Neural-network predictions:

With ML-r2SCAN+U+rVV10, we obtain for SH4NiPO4·H2O (Pmn21) a mh* of 5.5 m0.
Calculations on Ra3OSe2 (C2/c) with ML-r2SCAN+rVV10 yield a mh* of 2.08 m0.
Calculations on Si19H24F2N2O9 (P1) with ML-r2SCAN+rVV10 yield a mh* of 4.9 m0.
With ML-r²SCAN, we obtain for LiSb2F11 (I4/mcm) a mh* of 11.3 m0.
Calculations on NaCa4(GaO3)3 (Ama2) with ML-r²SCAN yield a mh* of 4.6 m0.
With ML-r²SCAN, we obtain for Sr2AlGeN (P21/m) a mh* of 0.240 m0.
Calculations on NbInPtPbCl9 (I-4) with ML-r2SCAN+rVV10 yield a mh* of 7.5 m0.
Calculations on HSbO2 (Pna21) with ML-r2SCAN+rVV10 yield a mh* of 1.42 m0.
Calculations on AgZnBeGaTe4 (P222) with ML-HSE06 with spin-orbit coupling where it matters, averaged at 300 K, over all directions yield an average effective mass of holes with the HSE06 hybrid functional of 0.44 m0.
Calculations on BaLaBi2Se6 (P21/c) with ML-r2SCAN+rVV10 yield a mh* of 0.93 m0.
With ML-r2SCAN+U, we obtain for Ba3MnGe2I3O6 (Pbca) a mh* of 8.8 m0.
Calculations on FrRa2CrBr8 (P-1) with ML-r2SCAN+U+rVV10 yield a mh* of 4.6 m0.
With ML-r2SCAN+rVV10, we obtain for GeSe3 (P1) a mh* of 1.47 m0.
Calculations on Li2TaBe4B2NO9 (I-42m) with ML-r²SCAN yield a mh* of 1.87 m0.
Calculations on K6Rb4Hf5Te5O30 (P1) with ML-r²SCAN yield a mh* of 4.7 m0.
Calculations on Na4CaSn2S11 (P-1) with ML-r2SCAN+rVV10 yield a mh* of 2.72 m0.
Calculations on CuCoAsO4 (I-4) with ML-r2SCAN+U yield a mh* of 6.7 m0.
With ML-r²SCAN, we obtain for Cs2P7C4N7O12 (P-1) a mh* of 17.8 m0.
With ML-r2SCAN+rVV10, we obtain for K10Se4Te (I4/m) a mh* of 9.1 m0.
Calculations on NaAg4I5 (C222) with ML-r2SCAN+rVV10 yield a mh* of 1.10 m0.
With ML-r²SCAN, we obtain for Na3BiTe3 (R3c) a mh* of 1.03 m0.
With ML-r2SCAN+U, we obtain for K2WMoO6 (P21/c) a mh* of 1.82 m0.
Calculations on RaGeF6 (R-3m) with ML-r²SCAN yield a mh* of 3.7 m0.
Calculations on C8H20Cl5Hg2N (P-1) with ML-r2SCAN+rVV10 yield a mh* of 5.9 m0.
Calculations on RbCoUO6 (P-3m1) with ML-r²SCAN yield a mh* of 4.5 m0.
Calculations on C2H10N2O6S2Zn2 (P21/c) with ML-r2SCAN+rVV10 yield a mh* of 5.6 m0.
With ML-r²SCAN, we obtain for BiScCl6 (R3) a mh* of 4.3 m0.
With ML-r2SCAN+rVV10, we obtain for C8H16P2O6Zn (P21/c) a mh* of 7.0 m0.
With ML-r2SCAN+U, we obtain for AcNiOsO6 (P312) a mh* of 6.2 m0.
Calculations on Ba3Sr3Pb2S8 (P-1) with ML-r2SCAN+rVV10 yield a mh* of 1.42 m0.
With ML-HSE06 with spin-orbit coupling where it matters, averaged at 300 K, over all directions, we obtain for Sr5BeGe2P2S2 (P-1) (carriers: holes) an average effective mass of holes with the HSE06 hybrid functional of 0.57 m0.
Calculations on C13H13FN2O3 (P-1) with ML-r2SCAN+rVV10 yield a mh* of 10.9 m0.